{"formula": "Pt2Cu2P", "sg": "Ccc2, No. 37", "xc": "ML-r2SCAN, from the Fermi surface", "average Drude plasma frequency [eV]": 3.8}
{"formula": "HfRuPtCu", "sg": "Pmmm, No. 47", "xc": "ML-r²SCAN", "ω_p [eV]": 4.3}
{"formula": "Sr2Hf3AgAsPd3", "sg": "I4mm, No. 107", "xc": "ML-r²SCAN", "ω_p [eV]": 2.9}
{"formula": "Ca2Ir2Ga3Sc", "sg": "Cm, No. 8", "xc": "ML-r²SCAN", "ω_p [eV]": 4.0}
{"formula": "In3Hg3Sn", "sg": "P63/m, No. 176", "xc": "ML-r²SCAN", "ω_p [eV]": 6.5}
{"formula": "MgGa14Sn", "sg": "Amm2, No. 38", "xc": "ML-r²SCAN", "ω_p [eV]": 7.5}
{"formula": "Sr6Mg4Ti8Cu3Au9", "sg": "Amm2, No. 38", "xc": "ML-r²SCAN", "ω_p [eV]": 1.8}
{"formula": "La3IrAu", "sg": "Cmcm", "xc": "ML-r²SCAN", "ω_p [eV]": 2.8}
{"formula": "YPd2Ga", "sg": "P63/mmc, No. 194", "xc": "ML-r²SCAN", "ω_p [eV]": 5.4}
{"formula": "Ti3PbB", "sg": "Pm-3m, No. 221", "xc": "ML-r²SCAN", "ω_p [eV]": 2.4}
{"formula": "BaSrPdPt", "sg": "Amm2", "xc": "ML-r²SCAN", "ω_p [eV]": 1.0}
{"formula": "Sn5NbO5", "sg": "P4/nmm", "xc": "ML-r²SCAN", "ω_p [eV]": 3.4}
{"formula": "Sr2In9BiAu23", "sg": "Cmcm, No. 63", "xc": "ML-r²SCAN", "ω_p [eV]": 3.9}
{"formula": "C20H20F6PS12", "sg": "P1, No. 1", "xc": "ML-r2SCAN+rVV10", "ω_p [eV]": 0.6}
{"formula": "Ti4TaBi", "sg": "P-1, No. 2", "xc": "ML-r²SCAN", "ω_p [eV]": 1.9}
{"formula": "AuGa14Zn", "sg": "P4/mmm, No. 123", "xc": "ML-r²SCAN", "ω_p [eV]": 8.9}
{"formula": "Y5PdSb4", "sg": "P4/mmm, No. 123", "xc": "ML-r²SCAN", "ω_p [eV]": 2.8}
{"formula": "Hf10Ge3Sb3", "sg": "P-62m, No. 189", "xc": "ML-r²SCAN", "ω_p [eV]": 2.8}
{"formula": "Hf3Pd2Zn7", "sg": "R-3m, No. 166", "xc": "ML-r²SCAN", "ω_p [eV]": 3.9}
{"formula": "Ca3InSn2P", "sg": "Pmm2", "xc": "ML-r²SCAN", "ω_p [eV]": 2.8}
{"formula": "Sr3Mg3Cd4Pd3Au", "sg": "Pm", "xc": "ML-r²SCAN", "ω_p [eV]": 4.2}
{"formula": "FePd6Mn5", "sg": "Cmmm", "xc": "ML-r²SCAN", "ω_p [eV]": 3.0}
{"formula": "Ti5HgB8", "sg": "R-3m, No. 166", "xc": "ML-r²SCAN", "ω_p [eV]": 3.1}
{"formula": "NiAu4S3", "sg": "P1, No. 1", "xc": "ML-r2SCAN+rVV10", "ω_p [eV]": 1.1}
{"formula": "Mg2Ge5Rh8Se20", "sg": "I4/m", "xc": "ML-r²SCAN", "ω_p [eV]": 1.4}
{"formula": "Ti2Mn5Nb7Rh6", "sg": "P63/m, No. 176", "xc": "ML-r²SCAN", "ω_p [eV]": 2.2}
{"formula": "YRhSn", "sg": "I4/m", "xc": "ML-r²SCAN", "ω_p [eV]": 2.5}
{"formula": "Nb4AgAu", "sg": "C2/m, No. 12", "xc": "ML-r²SCAN", "ω_p [eV]": 4.6}
{"formula": "NaLaIr", "sg": "P-3m1, No. 164", "xc": "ML-r2SCAN+rVV10", "ω_p [eV]": 3.3}
{"formula": "HfAu2Pt", "sg": "Cmcm", "xc": "ML-r²SCAN", "ω_p [eV]": 3.8}
{"formula": "La6Si2Te3S", "sg": "C2/m", "xc": "ML-r2SCAN+rVV10", "ω_p [eV]": 2.9}
{"formula": "Ca2Ag2Sn", "sg": "C2/c, No. 15", "xc": "ML-r²SCAN", "ω_p [eV]": 2.1}